Compound, Space group, Case, Method, Remark, Result
RbPrSe2(10-11) covered by RbBr(100), -, -, ML-r2SCAN+rVV10 with HSE06 band edges, 4f levels left out, valence offset (film less substrate) -1.67 eV
monoclinic ZnSiO3, C2/c, Al substitutional on Si (AlSi), ML-HSE06, further charges may be stable, transition level above valence band (+1/0) 0.28 eV
glassy La15.9Al10.7Ta5.2Si5.2O63.1, -, -, ML-r2SCAN, a learned potential made the glass, predicted gap with tail states 4.29 eV
rhombohedral Cu3VSeS3, R3m, -, ML-r2SCAN+rVV10, without LO-TO splitting, highest zone-center phonon 451 cm⁻¹
CdBe3Te4, P-43m, -, ML-HSEsol, -, electronic permittivity 6.96
amorphous Si55Al42Sc3 oxide, -, -, an ML model of a learned potential, -, density 2.45 g/cm³
rhombohedral CeCuB2O6 (01-12) surface, R3m, from the bulk band edges, ML-HSE06, -, ionization energy 7.66 eV
"P-3m1 PtTe2(0001) on F-43m BN(111)B, fit 2", -, -, ML-r2SCAN+rVV10 with HSE06 band edges, this method failed a lab check, electron barrier 4.21 eV
"ZnxCd1−xSe (x = 0.875)/InxAl1−xP (x = 0.75) interface, (001) orientation, at the in-plane lattice constant of InP", -, -, ML-HSE06 + SOC, this method failed a lab check, electron barrier from the first layer into the second 0.15 eV
cubic Ra2LaPtO6 (111) surface, Fm-3m, -, ML-RPBE, -, adsorption energy of N by RPBE 1.31 eV
PdSb/c-BN(001) Schottky junction, -, -, ML-r2SCAN with HSE06 band edges, this method failed a lab check, electron barrier 3.32 eV
amorphous Ge33Ga47Te20, -, -, ML-r2SCAN with HSE06's shift, a learned potential made the glass; this method failed a lab check, predicted Tauc gap 0.61 eV